Neural-network predictions for possibly hypothetical materials (not simulated directly):

Q: What does ML-r2SCAN give for IrAg2Ti3 in Cmmm, no. 65?
A: The intraband plasma frequency is 3.37 eV.

Task: estimate the ML-r2SCAN result for TbAl3NiB2W in Amm2, no. 38.
Answer: E_form -0.50 eV per atom

Task: estimate the ML-r2SCAN on a learned potential's paths result for Hf migration by the vacancy mechanism in Hf5Co2Ni6Ge19 in P63/mcm (path: the easiest).
Answer: diffusion barrier 2.81 eV

Q: What does ML-r2SCAN+rVV10 give for ScBi2S4Br in C2/m, no. 12?
A: The average lattice thermal conductivity κ_L at 300 K without isotope scattering (Boltzmann transport equation, r2SCAN) is 1.52 W/mK.

Task: estimate the ML-r2SCAN+rVV10 result for Rh2MnK2Se6 in C2/m, no. 12.
Answer: hole eff. mass 1.83 m_e

Task: estimate the ML-r2SCAN+rVV10 with HSE06 band edges result for the Sc2Si2O7(111) (thortveitite type)/TiN(001) interface.
Answer: n-type SBH 1.38 eV

Task: estimate the ML-r2SCAN+rVV10 result for amorphous SnAlWOx (Sn:Al:W = 54:27:19) (remark: a learned potential made the glass).
Answer: volumetric mass density 5.94 g/cc

Task: estimate the ML-r2SCAN+rVV10 result for the (120) surface of SnReO4Cl in Pmn21.
Answer: E_surf 0.25 J/m2